Estimated by a model fitted to DFT

cubic Ge (111) covered by CrB-type NiB (010) by estimated r²SCAN+rVV10 (remark: this method failed a lab check: work of separation) => ideal work of separation 1.98 J/m²